* a-SiO2/a-HfO2 interface with Al–Ho oxide interlayer (cation ratio 50:50, total cation dose 10.9×10¹⁴ cm⁻²): ML-r²SCAN (remark: a learned potential made the glass; this method failed a lab check; the HfO2 is largely crystalline) threshold shift -0.152 V
* a-SiO2/a-HfO2 (oxide layer: 75% Ho + 25% In): ML-r²SCAN (remark: a learned potential made the glass; this method failed a lab check; the HfO2 is largely crystalline) threshold shift -0.281 V
* a-SiO2/a-HfO2 (oxide layer: 75% Dy + 25% Li): ML-r²SCAN (remark: a learned potential made the glass; this method failed a lab check; the HfO2 is largely crystalline) threshold shift -0.568 V
* a-SiO2/a-HfO2 (oxide layer: 75% Sr + 25% Li): ML-r²SCAN (remark: a learned potential made the glass; this method failed a lab check; the HfO2 is largely crystalline) threshold shift -1.135 V
* a-SiO2/a-HfO2 (oxide layer: 75% Ag + 25% Ba): ML-r²SCAN (remark: a learned potential made the glass; this method failed a lab check; the HfO2 is largely crystalline) threshold shift -1.099 V
* amorphous SiO2/HfO2 with an oxide layer of 50% B and 50% Ta: ML-r²SCAN (remark: a learned potential made the glass; this method failed a lab check; the HfO2 is largely crystalline) threshold shift -0.218 V
* a-SiO2/a-HfO2 (oxide layer: 75% Po + 25% Sc): ML-r²SCAN (remark: a learned potential made the glass; this method failed a lab check; the HfO2 is largely crystalline) threshold shift -0.777 V
* amorphous SiO2/HfO2 with an oxide layer of 75% Ta and 25% Ag: ML-r²SCAN (remark: a learned potential made the glass; this method failed a lab check; the HfO2 is largely crystalline) threshold shift -0.496 V
* amorphous SiO2–HfO2 dielectric stack whose thallium oxide interlayer contains 3.6×10¹⁴ cations per square centimetre: ML-r²SCAN (remark: a learned potential made the glass; this method failed a lab check; the HfO2 is largely crystalline) threshold shift -1.157 V
* a-SiO2/a-HfO2 (oxide layer: 50% Ba + 50% Ca): ML-r²SCAN (remark: a learned potential made the glass; this method failed a lab check; the HfO2 is largely crystalline) threshold shift -1.181 V
* a-SiO2/a-HfO2 (oxide layer: 75% Ta + 25% P): ML-r²SCAN (remark: a learned potential made the glass; this method failed a lab check; the HfO2 is largely crystalline) threshold shift -0.307 V
* a-SiO2/a-HfO2 (oxide layer: 50% V + 50% Zr): ML-r²SCAN (remark: a learned potential made the glass; this method failed a lab check; the HfO2 is largely crystalline) threshold shift -0.164 V
* a-SiO2/a-HfO2 (oxide layer: 75% Zr + 25% Ga): ML-r²SCAN (remark: a learned potential made the glass; this method failed a lab check; the HfO2 is largely crystalline) threshold shift -0.048 V
* a-SiO2/a-HfO2 (oxide layer: 50% Ce + 50% W): ML-r²SCAN (remark: a learned potential made the glass; this method failed a lab check; the HfO2 is largely crystalline) threshold shift -0.474 V
* a-SiO2/a-HfO2 (oxide layer: 50% Dy + 50% Nd): ML-r²SCAN (remark: a learned potential made the glass; this method failed a lab check; the HfO2 is largely crystalline) threshold shift -0.495 V
* a-SiO2/a-HfO2 (oxide layer: 75% Pa + 25% Ta): ML-r²SCAN (remark: a learned potential made the glass; this method failed a lab check; the HfO2 is largely crystalline) threshold shift -0.207 V
* a-SiO2/a-HfO2 (oxide layer: 75% Yb + 25% Zr): ML-r²SCAN (remark: a learned potential made the glass; this method failed a lab check; the HfO2 is largely crystalline) threshold shift -0.199 V
* a-SiO2/a-HfO2 (oxide layer: 50% Ag + 50% Ge): ML-r²SCAN (remark: a learned potential made the glass; this method failed a lab check; the HfO2 is largely crystalline) threshold shift -0.710 V
* a-SiO2/a-HfO2 (oxide layer: 75% Sr + 25% Th): ML-r²SCAN (remark: a learned potential made the glass; this method failed a lab check; the HfO2 is largely crystalline) threshold shift -0.984 V
* a-SiO2/a-HfO2 (oxide layer: 75% P + 25% B): ML-r²SCAN (remark: a learned potential made the glass; this method failed a lab check; the HfO2 is largely crystalline) threshold shift -0.428 V
* a-SiO2/a-HfO2 (oxide layer: 50% Ba + 50% Te): ML-r²SCAN (remark: a learned potential made the glass; this method failed a lab check; the HfO2 is largely crystalline) threshold shift -1.040 V
* a-SiO2/a-HfO2 (oxide layer: 75% Ca + 25% Tc): ML-r²SCAN (remark: a learned potential made the glass; this method failed a lab check; the HfO2 is largely crystalline) threshold shift -0.674 V
* a-SiO2/a-HfO2 (oxide layer: 75% Mg + 25% Y): ML-r²SCAN (remark: a learned potential made the glass; this method failed a lab check; the HfO2 is largely crystalline) threshold shift -0.366 V
* a-SiO2/a-HfO2 (oxide layer: 75% Pm + 25% Lu): ML-r²SCAN (remark: a learned potential made the glass; this method failed a lab check; the HfO2 is largely crystalline) threshold shift -0.476 V